- Ca₂IrSn₈ (P4/mmm): ML-r2SCAN elastic constant C66 32.4 GPa
- Be2CdSn3Sb2P4 (Cm): ML-r2SCAN elastic constant C66 33.2 GPa
- La₃Ga₅O₁₂ (I2₁2₁2₁): ML-r2SCAN elastic constant C66 63.3 GPa
- RhNi₇ (I4/mmm): ML-r2SCAN elastic constant C66 121.8 GPa
- Ba2Au (I4/mmm): ML-r2SCAN elastic constant C66 10.5 GPa
- PdGe (Cmcm): ML-r2SCAN elastic constant C66 47.4 GPa
- NiZrTiO₅ (P2₁2₁2₁): ML-r²SCAN and HSE06 elastic constant C66 83.0 GPa
- Y₃RhGa₂AlGe₂ (Amm2): ML-r2SCAN elastic constant C66 80.8 GPa
- Ba₃MnGe₂O₉ (C2): ML-r²SCAN+U elastic constant C66 53.3 GPa
- PdMn₄Ge₂ (P4₂/mnm): ML-r2SCAN elastic constant C66 56.3 GPa
- Sb₄As₂Se₉ (P4̄): ML-r²SCAN+rVV10 elastic constant C66 12.4 GPa
- Ag2Zn14Se9 (I4/m): ML-r2SCAN elastic constant C66 21.5 GPa